Surrogate-model predictions (not first-principles results):

ML-HSE06 hybrid DFT gives the (201) surface of GeNbO14V5 [P4_2/mnm] (from the bulk band edges) an ionization energy of 7.04 eV.
ML-r2SCAN meta-GGA gives the (110) surface of Sr2LaScO5 [P-421m] (from the bulk band edges) an ionization energy of 4.40 eV.
ML-r2SCAN+rVV10 predicts that the (01-15) surface of AlRhS3 [R3c] (from the bulk band edges) has an ionization energy of 6.31 eV.
ML-HSE06 hybrid DFT predicts that the (110) surface of InPF6 [Fm-3m] (from the bulk band edges) has an ionization energy of 8.00 eV.
ML-r2SCAN meta-GGA predicts that the (001) surface of AgBO2 (silver metaborate) [C2/c] (from the bulk band edges) has an ionization energy of 5.42 eV.
ML-r2SCAN+rVV10 predicts that the (03-1) surface of HfIn31S32Te16 [P1] (from the bulk band edges) has an ionization energy of 5.06 eV.
ML-r2SCAN+rVV10 gives the (01-12) surface of Bi4Gd2Te9 [P-3c1] (from the bulk band edges) an ionization energy of 5.03 eV.
ML-r2SCAN meta-GGA predicts that the (107) surface of Sr3Sc2O6 [I4/mmm] (from the bulk band edges) has an ionization energy of 3.94 eV.
ML-HSE06 hybrid DFT gives the (131) surface of As4CsSr4Y [P2_1/c] (from the bulk band edges) an ionization energy of 3.23 eV.
ML-HSE06 hybrid DFT predicts that the (0001) surface of KPbIO6 [P6322] (from the bulk band edges) has an ionization energy of 6.50 eV.
ML-r2SCAN meta-GGA predicts that the (010) surface of In3GaFeHgS9 [P2/c] (from the bulk band edges) has an ionization energy of 6.02 eV.
ML-HSE06 hybrid DFT gives the (0001) surface of F6MnSr [R-3m] (from the bulk band edges) an ionization energy of 10.38 eV.